Approximate values from a learned model for possibly hypothetical materials (not simulated directly)

HfPd2O6 (P-31m) by ML-r2SCAN + SOC => SOC-induced spin-splitting parameter α (conduction band) 0.0000 eV Å
ScNaRbF5 (C2/c) by ML-r2SCAN + SOC => SOC-induced spin-splitting parameter α (conduction band) 0.0000 eV Å
Gd2Bi4As12O39 (P21) by ML-r2SCAN + SOC => SOC-induced spin-splitting parameter α (conduction band) 0.2056 eV Å
Ir2K6O9 (Cm) by ML-r2SCAN + SOC => SOC-induced spin-splitting parameter α (conduction band) 0.1692 eV Å
PaTlOCl4 (C2/m) by ML-r2SCAN + SOC => SOC-induced spin-splitting parameter α (conduction band) 0.0000 eV Å
Cd2Li2PoO6 (C2/m) by ML-r2SCAN + SOC => SOC-induced spin-splitting parameter α (conduction band) 0.0000 eV Å
barium orthogermanate (Pnma) by ML-r2SCAN + SOC => SOC-induced spin-splitting parameter α (conduction band) 0.0000 eV Å
Pd2Hg3Ag3CuS6 (P2/c) by ML-r2SCAN + SOC => SOC-induced spin-splitting parameter α (conduction band) 0.0000 eV Å
AlO2H2Br (Pnma) by ML-r2SCAN + SOC => SOC-induced spin-splitting parameter α (conduction band) 0.0000 eV Å
AlAcO3 (Pm-3m) by ML-r2SCAN + SOC => SOC-induced spin-splitting parameter α (conduction band) 0.0000 eV Å
Pr3TiO8H3 (P2_1/m) by ML-r2SCAN + SOC => SOC-induced spin-splitting parameter α (conduction band) 0.0000 eV Å
ZnNa2H4 (Pbam) by ML-r2SCAN + SOC => SOC-induced spin-splitting parameter α (conduction band) 0.0000 eV Å
Be2Zn3Cd3Te8 (Ccce) by ML-r2SCAN + SOC => SOC-induced spin-splitting parameter α (conduction band) 0.0636 eV Å
C8Cl5FO4 (P21/m) by ML-r2SCAN + SOC => SOC-induced spin-splitting parameter α (conduction band) 0.0000 eV Å
C3H5AgO2 (P21/c) by ML-r2SCAN + SOC => SOC-induced spin-splitting parameter α (conduction band) 0.0000 eV Å
Ag3Cu9Ba2S8 (I4_1/amd) by ML-r2SCAN + SOC => SOC-induced spin-splitting parameter α (conduction band) 0.0000 eV Å